Machine-learning estimates for real and hypothetical materials (not simulated directly)

ML-r2SCAN with HSE06 band edges run on tetragonal Li2Bi5AsPd2O16 in I4_1/amd, tetragonal, interstitial arsenic (As(i)), under the most favorable growth conditions for the defect (remark: further charges may be stable) finished: formation energy with Fermi level at valence band top (charge +2) = 2.05 eV
ML-r2SCAN with HSE06 band edges run on monoclinic La5O2NS4 in C2/m, monoclinic, carbon-for-nitrogen substitution (C(N)), under the most favorable growth conditions for the defect (remark: further charges may be stable) finished: formation energy with Fermi level at valence band top (charge +2) = -0.72 eV
ML-r2SCAN with HSE06 band edges run on tetragonal Ga4C2TeS in I-4, tetragonal, titanium-for-gallium substitution (Ti(Ga)), under the most favorable growth conditions for the defect (remark: further charges may be stable) finished: formation energy with Fermi level at valence band top (charge +2) = 1.37 eV
ML-r2SCAN with HSE06 band edges run on scheelite-type SrZnF4, oxygen-for-fluorine substitution (O(F)), under the most favorable growth conditions for the defect (remark: further charges may be stable) finished: formation energy with Fermi level at valence band top (charge +2) = -0.81 eV
ML-r2SCAN with HSE06 band edges run on monoclinic Lu(NO3)(OH)2 in P2_1, monoclinic, missing nitrogen atom (v(N)), under the most favorable growth conditions for the defect (remark: further charges may be stable) finished: formation energy with Fermi level at valence band top (charge +2) = 0.51 eV
ML-r2SCAN with HSE06 band edges run on orthorhombic ScNbO4 in Pnc2, orthorhombic, iron-for-scandium substitution (Fe(Sc)), under the most favorable growth conditions for the defect (remark: further charges may be stable) finished: formation energy with Fermi level at valence band top (charge +2) = -2.31 eV
ML-r2SCAN with HSE06 band edges run on YOF in R-3m, N on O's site, in the growth that favours it most (remark: further charges may be stable) finished: formation energy with Fermi level at valence band top (charge +2) = -2.01 eV
ML-r2SCAN+rVV10 with HSE06 band edges run on monoclinic Mg2HgTe3 in Cc, monoclinic, iron-for-magnesium substitution (Fe(Mg)), under the most favorable growth conditions for the defect (remark: further charges may be stable) finished: formation energy with Fermi level at valence band top (charge +2) = 0.22 eV
ML-r2SCAN with HSE06 band edges run on y-Y2Si2O7, vanadium-for-yttrium substitution, under the most favorable growth conditions for the defect (remark: further charges may be stable) finished: formation energy with Fermi level at valence band top (charge +2) = -2.44 eV
ML-r2SCAN with HSE06 band edges run on YNbO4 in P2/c, Y on Nb's site, in the growth that favours it most (remark: further charges may be stable) finished: formation energy with Fermi level at valence band top (charge +2) = 1.83 eV
ML-r2SCAN with HSE06 band edges run on SrCaMg4As4O16 in P21/c, Mg on Sr's site, in the growth that favours it most (remark: further charges may be stable) finished: formation energy with Fermi level at valence band top (charge +2) = 0.32 eV
ML-r2SCAN with HSE06 band edges run on trigonal Sr3Al3Ge2SbO14 in P321, trigonal, carbon-for-oxygen substitution (C(O)), under the most favorable growth conditions for the defect (remark: further charges may be stable) finished: formation energy with Fermi level at valence band top (charge +2) = 0.19 eV
ML-r2SCAN with HSE06 band edges run on monoclinic Sr2VN3 in C2/c, monoclinic, arsenic-for-nitrogen substitution (As(N)), under the most favorable growth conditions for the defect (remark: further charges may be stable) finished: formation energy with Fermi level at valence band top (charge +2) = 0.57 eV
ML-r2SCAN with HSE06 band edges run on monoclinic GaNbO4 in C2/m, monoclinic, niobium antisite on the gallium site (Nb(Ga)), under the most favorable growth conditions for the defect (remark: further charges may be stable) finished: formation energy with Fermi level at valence band top (charge +2) = -6.55 eV
ML-r2SCAN with HSE06 band edges run on rhombohedral KTlO2 in R-3m, rhombohedral, arsenic-for-oxygen substitution (As(O)), under the most favorable growth conditions for the defect (remark: further charges may be stable) finished: formation energy with Fermi level at valence band top (charge +2) = 2.09 eV
ML-r2SCAN+rVV10 with HSE06 band edges run on HfS2 in P63/mmc, P on S's site, in the growth that favours it most (remark: further charges may be stable) finished: formation energy with Fermi level at valence band top (charge +2) = 1.04 eV
ML-r2SCAN+rVV10 with HSE06 band edges run on monoclinic ZnCd2HgTe4 in C2, monoclinic, interstitial tellurium (Te(i)), under the most favorable growth conditions for the defect (remark: further charges may be stable) finished: formation energy with Fermi level at valence band top (charge +2) = 1.31 eV
ML-r2SCAN with HSE06 band edges run on KAsF6 in R-3m, Nd on K's site, in the growth that favours it most (remark: further charges may be stable) finished: formation energy with Fermi level at valence band top (charge +2) = -6.46 eV
ML-r2SCAN+rVV10 with HSE06 band edges run on monoclinic CsSbSe2 in P2_1/c, monoclinic, missing selenium atom (v(Se)), under the most favorable growth conditions for the defect (remark: further charges may be stable) finished: formation energy with Fermi level at valence band top (charge +2) = -0.43 eV
ML-r2SCAN+rVV10 with HSE06 band edges run on tetragonal AgMg2GaSe4 in I-42m, tetragonal, silver antisite on the magnesium site (Ag(Mg)), under the most favorable growth conditions for the defect (remark: further charges may be stable) finished: formation energy with Fermi level at valence band top (charge +2) = 0.99 eV
ML-r2SCAN+rVV10 with HSE06 band edges run on tetragonal MgCuBe2Se4 in I-42m, tetragonal, cobalt-for-magnesium substitution (Co(Mg)), under the most favorable growth conditions for the defect (remark: further charges may be stable) finished: formation energy with Fermi level at valence band top (charge +2) = 0.42 eV
ML-r2SCAN+rVV10 with HSE06 band edges run on rhombohedral Bi2Te2Se in R-3m, rhombohedral, nickel-for-bismuth substitution (Ni(Bi)), under the most favorable growth conditions for the defect (remark: further charges may be stable) finished: formation energy with Fermi level at valence band top (charge +2) = 1.69 eV
ML-r2SCAN+rVV10 with HSE06 band edges run on Sr2CaTe3 in P-3m1, Ca vacancy, in the growth that favours it most (remark: further charges may be stable) finished: formation energy with Fermi level at valence band top (charge +2) = 1.97 eV
ML-r2SCAN+rVV10 with HSE06 band edges run on rhombohedral Cd4HgTe5 in R3m, rhombohedral, interstitial tellurium (Te(i)), under the most favorable growth conditions for the defect (remark: further charges may be stable) finished: formation energy with Fermi level at valence band top (charge +2) = 1.13 eV